Output of a DFT surrogate

When the Al0.5625Ga0.4375As0.625P0.0625Sb0.3125/Hg0.125Mg0.875S0.125Se0.875 heterojunction (substrate: Hg0.4375Cd0.5625S(110)) is calculated with ML-HSE06 + SOC (remark: this method failed a lab check), the VBM of the first layer relative to the second layer is 1.72 eV.
We ran ML-HSE06 + SOC on the In0.125Al0.25Ga0.625N/GaN heterojunction (substrate: GaN(0001)) (remark: this method failed a lab check) and found that its VBM of the first layer relative to the second layer is -0.01 eV.
We ran ML-r2SCAN meta-GGA on LaTiSbO6 in P312 and found that its static ε_r is 22.0.
We ran ML-r2SCAN meta-GGA on RhRu2Ge3 in P2_12_12_1 and found that its bulk modulus B_0 is 186 GPa.
When the Ca2As3(001) surface in Immm is calculated with ML-r2SCAN meta-GGA, the vacuum work function is 2.20 eV.
We ran ML-r²SCAN+rVV10 with HSE06 band edges on La2SiO5(100) (X1 oxyorthosilicate type) with an Al3Sc(111) overlayer and found that its n-type barrier height is 2.09 eV.
We ran ML-r²SCAN with HSE06's shift on amorphous Hf50La26C24 oxide (remark: a learned potential made the glass; this method failed a lab check) and found that its estimated optical gap E_opt from Tauc extrapolation is 5.47 eV.
When Ru6ZrSc5 in C2/m is calculated with ML-r2SCAN meta-GGA, the electron-phonon resistivity at 300 K is 6.9 μΩ-cm.
When gallium-site magnesium in GaAgTeSe in Cc is calculated with ML-r²SCAN+rVV10 with HSE06 band edges (remark: further charges may be stable), the (0/-) level relative to the valence band maximum is 0.01 eV.
When CaGe3O4 in P-62c is calculated with ML-r2SCAN meta-GGA, the formation enthalpy is -1.76 eV/atom.
We ran ML-r²SCAN+rVV10 with HSE06 band edges on an Ag(111) contact to GaTe monolayer (remark: this method failed a lab check) and found that its n-type barrier height is 0.42 eV.
When Pr2As in I4/mmm is calculated with ML-r²SCAN+rVV10, the plasma energy is 3.28 eV.
We ran ML-r²SCAN+rVV10 on glassy Ge18S43Te39 (remark: a learned potential made the glass) and found that its Young's modulus E is 17.0 GPa.
When the CoSi/AlGaSb2(001) contact is calculated with ML-r2SCAN meta-GGA, the specific interface energy γ_i is 1.51 J m⁻².
We ran ML-r²SCAN+rVV10 with HSE06 band edges on NaBr(110) on an AlSb(110) substrate and found that its VBM of the film relative to the substrate is -3.69 eV.
We ran ML-r2SCAN meta-GGA on Pt6TiAlEu2 in P-3m1 and found that its estimated band gap E_g is 0.00 eV.
When strontium difluoride in Fm-3m is calculated with ML-r2SCAN meta-GGA, the α_V/3 at 300 K is 17.8 10⁻⁶/K.
When the Ti2GeO6(01-1) surface in P-1 is calculated with ML-r²SCAN+rVV10, the IP is 8.15 eV.
When the NaZr2H3(001) surface in P4/nmm is calculated with an ML model of the study of adsorption in HSE06 (starting from r²SCAN's structures), the DFT-HSE06 adsorption energy of atomic hydrogen is -0.22 eV.
We ran ML-r2SCAN meta-GGA on the Co4ZnW3B4(11-2) surface in Pm and found that its E_surf is 2.98 J m⁻².
When the Hg3GeTe9AsPd16(001) surface in Pnma is calculated with ML-r2SCAN meta-GGA, the vacuum work function is 4.76 eV.
We ran ML-r2SCAN meta-GGA on the yttrium cyanamide(01-12) surface in R-3c and found that its IP is 6.29 eV.
We ran ML-r2SCAN meta-GGA on the magnesium silicon arsenide(110) surface in I-42d and found that its IP is 5.51 eV.
When a Cr(100) contact to BiOI monolayer is calculated with ML-r²SCAN+rVV10 with HSE06 band edges (remark: this method failed a lab check), the n-type barrier height is -0.69 eV.